# Output of a DFT surrogate for real and hypothetical materials (not first-principles results)

Q: What does ML-r2SCAN+rVV10 with HSE06 band edges give for the N_Mn defect in MnZn3Se4 (Fmmm, no. 69) (remark: further charges may be stable)?
A: The ε(1−/0) − Ev is 1.03 eV.

Q: What does ML-DFT-HSE06 give for the Li_Hg defect in Hg2SrO2Cl2 (P2_1/c, no. 14) (remark: further charges may be stable)?
A: The ε(1−/0) − Ev is 1.04 eV.

Task: estimate the ML-r2SCAN with HSE06 band edges result for the F_O defect in ordered In0.25Ga1.75O3 (P-1, no. 2) (remark: further charges may be stable).
Answer: ε(1−/0) − Ev 4.04 eV

Task: estimate the ML-DFT-HSE06 result for the Ti_Nb defect in 1:2 ordered perovskite barium magnesium niobate (remark: further charges may be stable).
Answer: ε(1−/0) − Ev 0.81 eV